| Compound | Functional | Interfacial energy [J m⁻²] |
|---|---|---|
| YZn12 on Si(111) | ML-r²SCAN | 0.86 |